Surrogate-model predictions for real and hypothetical materials (not calculations).

amorphous Si25.3La10.4O60.4N3.9; ML-DFT (r2SCAN) (remark: a learned potential made the glass); estimated band gap including tail states 4.0 eV
RbDyS2(10-14) on top of Ca2SiO4(010); ML-r²SCAN+rVV10 (remark: this method failed a lab check); work of separation 1.0 J/m2
PHS2 (space group Pna2_1, no. 33); ML-GW (G0W0 from r²SCAN); estimated bandgap 4.6 eV
ScInFe2O6 (space group R3, no. 146); ML-DFT (r2SCAN); estimated bandgap 1.8 eV
NaCl(001) covered by TiAl(101); ML-r²SCAN+rVV10 (remark: this method failed a lab check); work of separation 0.3 J/m2
FeTi5Sb18O36 (space group P3, no. 143); ML-r²SCAN+U; incompressibility 34 GPa
PdIr2O6 (space group P321, no. 150); ML-DFT (r2SCAN); plasma frequency 1.4 eV
In3GaAs4 (space group P-43m, no. 215), As on the Ga site; ML-hybrid DFT (HSE06) (remark: further charges may be stable); E(1+/0) - E_VBM 0.5 eV
ZnAlSbTe (space group R3m, no. 160), Cu dopant on a Zn site; ML-DD-RSH-CAM (remark: further charges may be stable); E(0/1-) - E_VBM 0.2 eV
Hf3TiO8 (space group P-1, no. 2), Nb dopant on a Hf site; ML-hybrid DFT (HSE06) (remark: further charges may be stable); E(1+/0) - E_VBM 3.6 eV
P6/mmm SrPd5(10-10) on F-43m ZnS(110); ML-r²SCAN+rVV10 with HSE06 band edges (remark: this method failed a lab check); n-type Schottky barrier 1.6 eV
BL Al2Ge2O5(OH)4 (SG #1); ML-r²SCAN+rVV10 (remark: this method failed a lab check); work of separation 0.40 J/m2
K2Cu2(SeO3)3 (space group C2/m, no. 12); ML-r²SCAN+U; electron band mass 10 m0
interface between TiC and ZnSe(110); ML-DFT (r2SCAN); specific interface energy γi 0.4 J/m2
Rb3La2BiS6 (space group C2/m, no. 12); ML-r²SCAN+rVV10; electron band mass 1.1 m0
Al4CrGeTeMoO12 (space group P1); ML-r²SCAN+U; mh* 12 m0
β-Al1.25Ga0.75O3/β-In0.25Ga1.75O3, (−201) orientation, at the in-plane lattice constant of β-Al0.5In0.25Ga1.25O3; an ML model of a dielectric-dependent hybrid+SOC (remark: this method failed a lab check); CBM of β-In0.25Ga1.75O3 relative to β-Al1.25Ga0.75O3 -1.0 eV
CuBe2GaS4 (space group I-42m, no. 121); ML-DFT (r2SCAN) (remark: without LO-TO splitting); highest Γ-point phonon frequency 550 cm-1
Mn (space group P4_132, no. 213), isolated Ga solute atom; ML-DFT (r2SCAN); enthalpy of dissolution of the solute from its elemental form -0.6 eV
SmPO4 (space group P6_422, no. 181); ML-DFT (r2SCAN); total (electronic + ionic) dielectric constant 8
Zr2IrH5 (space group Cmc21); ML-DFT (r2SCAN); ΔHf -0.6 eV atom⁻¹
CdGaPS (space group R3m, no. 160), Al dopant on a Ga site, Δμ at the growth limit of lowest defect ΔHf; ML-r²SCAN with HSE06 band edges (remark: further charges may be stable); E_form (EF at midgap) 0.0 eV
InSb(110) on Sr3Sn2O7(100); ML-r²SCAN+rVV10 with HSE06 band edges; VBM of InSb relative to Sr3Sn2O7 2.8 eV
Nb in Al at 850 K; ML-DFT (r2SCAN); ΔG_seg at grain boundaries -0.4 eV
CsBrF4 (space group Imm2, no. 44); ML-hybrid DFT (HSE06); estimated bandgap 5.2 eV
Ti3Al/a-ZrO2, interfacial oxygen 7 nm⁻²; ML-DFT (r2SCAN) (remark: a learned potential made the glass; this method failed a lab check); effective work function 3.7 eV
NiGa(AlO3)2 (space group P-1, no. 2), evaluated at temperature T = 300 K; ML-r²SCAN+U; isotopically pure lattice thermal conductivity 17 W/m·K
1L MoSSe (S side down)/NbN(100) interface; ML-r²SCAN+rVV10; unrelaxed work of separation W_sep 1.3 J/m2
Bi2MnLuO6 (110) surface (space group P-1, no. 2); ML-DFT (r2SCAN); surface energy per unit area 0.7 J/m2
Sr5Ni6C4 (space group C2/m, no. 12); ML-DFT (r2SCAN) (remark: without LO-TO splitting); highest Γ-point phonon frequency 1090 cm-1
amorphous Si59Ta29Y12 oxide; ML-DFT (r2SCAN) (remark: a learned potential made the glass); estimated band gap including tail states 4.0 eV
amorphous Sr-In-O (cation ratio Sr:In = 86:14); ML-r²SCAN+rVV10 (remark: a learned potential made the glass); Young's modulus 56 GPa